Properties predicted by machine learning for possibly hypothetical materials (not first-principles results).

With ML-r²SCAN+rVV10, we obtain for the interface between Sb(0001) and Nb-ended NbB2(0001) (aluminium diboride structure) (remark: this method failed a lab check) an interfacial cleavage energy of 2.13 J m⁻².
Calculations on the a-Si0.8Sm0.2O1.9/ML WSe2 insulator-semiconductor interface with ML-r²SCAN with hybrid band edges (remark: a learned potential made the glass; this method failed a lab check; 4f levels left out) yield a CBO (insulator − the semiconductor) of 1.99 eV.
With ML-r²SCAN, we obtain for the Ti-Zn-Ga compound Ti3Zn2Ga2 in #12 a formation energy of -0.35 eV per atom.
Calculations on Lu7Y8MnO16(O2)8 in #2 with ML-r²SCAN yield a B0 of 161 GPa.
Calculations on a dilute Ga solute in bismuth in #166 with ML-r²SCAN+rVV10 yield a solution energy E_sol (elemental solute reference) of 0.59 eV.
Calculations on a Ni atom occupying a Mg lattice site (NiMg) in Mg5ZnO6 (magnesium zinc oxide) in #12 with ML-r²SCAN with HSE06 band edges (remark: further charges may be stable) yield an acceptor ionization energy (0/-) of 4.97 eV.
Calculations on Hf15SnO32 (hafnium tin oxide) in #229 with ML-r²SCAN yield an ε∞ (r2SCAN) of 4.80.
With ML-r²SCAN+rVV10 with HSE06 band edges, we obtain for I4/mmm Y2BiO2(101) on R-3 ZnGeO3(0001) (remark: this method failed a lab check) a barrier height ΦBn of 0.16 eV.